Machine-learning estimates, not calculations

{"formula": "rhombohedral MoB₂(101̄4)/hexagonal LaSeF(101̄2) interface", "xc": "ML-estimated r²SCAN+rVV10", "remark": "this method failed a lab check: work of separation", "work of interfacial separation [J/m²]": 1.24}
{"formula": "trigonal BaMg₂As₂(0001)/hexagonal MoTe₂(0001) interface", "xc": "ML-estimated r²SCAN+rVV10", "work of interfacial separation [J/m²]": 0.38}
{"formula": "hexagonal Sc₅Ge₃(101̄0)/cubic TaIr₃(100) interface", "xc": "ML-estimated r²SCAN+rVV10", "work of interfacial separation [J/m²]": 4.77}
{"formula": "NaCl-type ThGe(100)/trigonal Ta₂C(0001) interface", "xc": "ML-estimated r²SCAN+rVV10", "work of interfacial separation [J/m²]": 3.25}
{"formula": "R-3c GaF3(01-12) on P63/mmc LiNbO2(0001)", "xc": "ML-estimated r²SCAN+rVV10", "work of interfacial separation [J/m²]": 1.15}
{"formula": "hexagonal ZrNi₃(101̄0)/orthorhombic YSi(001) interface", "xc": "ML-estimated r²SCAN+rVV10", "work of interfacial separation [J/m²]": 3.27}
{"formula": "hexagonal Ti₂AlC(0001)/rhombohedral KLaO₂(101̄4) interface", "xc": "ML-estimated r²SCAN+rVV10", "remark": "this method failed a lab check: work of separation", "work of interfacial separation [J/m²]": 1.36}
{"formula": "I-42m Ag2BaGeS4(110) on P-1 In4Sn3O12(100)", "xc": "ML-estimated r²SCAN+rVV10", "work of interfacial separation [J/m²]": 1.4}
{"formula": "rutile RuO₂(110)/cubic NiAl(110) interface", "xc": "ML-estimated r²SCAN+rVV10", "work of interfacial separation [J/m²]": 2.61}
{"formula": "α-AlAsO₄(101̄2)/ferroelectric orthorhombic ZrO₂(110) interface", "xc": "ML-estimated r²SCAN+rVV10", "work of interfacial separation [J/m²]": 1.72}
{"formula": "hexagonal PtSn(101̄1)/WC-type MoP(101̄1) interface", "xc": "ML-estimated r²SCAN+rVV10", "work of interfacial separation [J/m²]": 2.72}
{"formula": "hexagonal Mg(0001)/cubic PbTe(111) interface", "xc": "ML-estimated r²SCAN+rVV10", "remark": "this method failed a lab check: work of separation", "work of interfacial separation [J/m²]": 0.52}